## amorphous La51Si41Ta8 oxide
ML-HSE06 hybrid DFT results
remark: a learned potential made the glass
predicted electronic gap counting tail states: 5.55 eV

## melt-quenched amorphous arsenic-selenium-sulfur (45 at.% As, 33 at.% Se and 22 at.% S)
ML-r²SCAN+D3 results
remark: a learned potential made the glass
predicted bandgap energy with band tails omitted: 1.78 eV

## melt-quenched amorphous germanium-tellurium-sulfur (46 at.% Ge, 38 at.% Te and 16 at.% S)
ML-HSE06 hybrid DFT results
remark: a learned potential made the glass
predicted bandgap energy with band tails omitted: 1.41 eV

## melt-quenched amorphous Mg-Si-O (cation ratio Mg:Si = 55:45)
ML-HSE06 hybrid DFT results
remark: a learned potential made the glass
predicted electronic gap counting tail states: 5.33 eV

## amorphous Si76Al17Y7 oxide
ML-r2SCAN meta-GGA results
remark: a learned potential made the glass
predicted electronic gap counting tail states: 4.84 eV

## amorphous Ge84Ta16 oxide
ML-HSE06 hybrid DFT results
remark: a learned potential made the glass
predicted electronic gap counting tail states: 4.90 eV

## melt-quenched amorphous germanium-tellurium-selenium (36 at.% Ge, 22 at.% Te and 42 at.% Se)
ML-HSE06 hybrid DFT results
remark: a learned potential made the glass
predicted bandgap energy with band tails omitted: 1.67 eV

## melt-quenched amorphous gallium-germanium-tellurium (8 at.% Ga, 27 at.% Ge and 65 at.% Te)
ML-r²SCAN+D3 results
remark: a learned potential made the glass
predicted bandgap energy with band tails omitted: 0.94 eV

## amorphous Y47Si42Ta11 oxide
ML-r2SCAN meta-GGA results
remark: a learned potential made the glass
predicted electronic gap counting tail states: 4.29 eV

## melt-quenched amorphous gallium-arsenic-tellurium (9 at.% Ga, 6 at.% As and 85 at.% Te)
ML-r²SCAN+D3 results
remark: a learned potential made the glass
predicted bandgap energy with band tails omitted: 0.87 eV

## amorphous Se74Ta26 oxide
ML-r2SCAN meta-GGA results
remark: a learned potential made the glass
predicted electronic gap counting tail states: 3.08 eV

## melt-quenched amorphous La-Si-Al-Sc-O (cation ratio La:Si:Al:Sc = 59:28:8:5)
ML-HSE06 hybrid DFT results
remark: a learned potential made the glass
predicted electronic gap counting tail states: 5.43 eV

## melt-quenched amorphous La-Si-Ti-Sc-O (cation ratio La:Si:Ti:Sc = 51:29:10:10)
ML-HSE06 hybrid DFT results
remark: a learned potential made the glass
predicted electronic gap counting tail states: 5.07 eV

## amorphous Si91Sr9 oxynitride with 9% N
ML-HSE06 hybrid DFT results
remark: a learned potential made the glass
predicted electronic gap counting tail states: 4.87 eV

## amorphous Si89Y11 oxide
ML-r2SCAN meta-GGA results
remark: a learned potential made the glass
predicted electronic gap counting tail states: 4.99 eV

## amorphous Sb6Si5S89
ML-HSE06 hybrid DFT results
remark: a learned potential made the glass
predicted bandgap energy with band tails omitted: 2.90 eV

## melt-quenched amorphous Ti$_{22.5}$Ga$_{17.7}$O$_{36.5}$N$_{23.3}$
ML-HSE06 hybrid DFT results
remark: a learned potential made the glass
predicted electronic gap counting tail states: 2.97 eV

## melt-quenched amorphous Si$_{31.1}$Y$_{6.4}$O$_{43.7}$N$_{18.7}$
ML-HSE06 hybrid DFT results
remark: a learned potential made the glass
predicted electronic gap counting tail states: 4.62 eV

## amorphous gallium-germanium-antimony (66 at.% Ga, 14 at.% Ge and 20 at.% Sb)
ML-r²SCAN+D3 results
remark: a learned potential made the glass
predicted bandgap energy with band tails omitted: 1.42 eV

## melt-quenched amorphous Si-Mg-O (cation ratio Si:Mg = 51:49)
ML-HSE06 hybrid DFT results
remark: a learned potential made the glass
predicted electronic gap counting tail states: 5.39 eV

## amorphous Ge64Y36 oxide
ML-r2SCAN meta-GGA results
remark: a learned potential made the glass
predicted electronic gap counting tail states: 3.81 eV

## melt-quenched amorphous Sc-Si-La-Y-O (cation ratio Sc:Si:La:Y = 44:39:9:8)
ML-r2SCAN meta-GGA results
remark: a learned potential made the glass
predicted electronic gap counting tail states: 4.33 eV

## melt-quenched amorphous Si$_{24.4}$Y$_{12.5}$O$_{54.3}$N$_{8.8}$
ML-r2SCAN meta-GGA results
remark: a learned potential made the glass
predicted electronic gap counting tail states: 3.94 eV

## melt-quenched amorphous germanium-silicon-arsenic-tellurium-selenium (10 at.% Ge, 8 at.% Si, 13 at.% As, 33 at.% Te and 36 at.% Se)
ML-r²SCAN+D3 results
remark: a learned potential made the glass
predicted bandgap energy with band tails omitted: 1.35 eV

## amorphous Si18S52Se30
ML-r²SCAN+D3 results
remark: a learned potential made the glass
predicted bandgap energy with band tails omitted: 2.28 eV

## amorphous Sb19Ge5Te47Se29
ML-HSE06 hybrid DFT results
remark: a learned potential made the glass
predicted bandgap energy with band tails omitted: 1.34 eV

## amorphous Sb40As9Si4S47
ML-r²SCAN+D3 results
remark: a learned potential made the glass
predicted bandgap energy with band tails omitted: 1.56 eV

## melt-quenched amorphous gallium-antimony-tellurium (9 at.% Ga, 17 at.% Sb and 74 at.% Te)
ML-HSE06 hybrid DFT results
remark: a learned potential made the glass
predicted bandgap energy with band tails omitted: 1.17 eV

## melt-quenched amorphous (Ga$_{0.68}$Sc$_{0.32}$)$_2$O$_3$
ML-HSE06 hybrid DFT results
remark: a learned potential made the glass
predicted electronic gap counting tail states: 4.48 eV

## melt-quenched amorphous Mg-Si-Al-O (cation ratio Mg:Si:Al = 54:41:5)
ML-r2SCAN meta-GGA results
remark: a learned potential made the glass
predicted electronic gap counting tail states: 4.19 eV

## amorphous Si67Sc21Mo12 oxide
ML-HSE06 hybrid DFT results
remark: a learned potential made the glass
predicted electronic gap counting tail states: 4.62 eV

## amorphous As53Sr41Mg6 oxide
ML-HSE06 hybrid DFT results
remark: a learned potential made the glass
predicted electronic gap counting tail states: 4.66 eV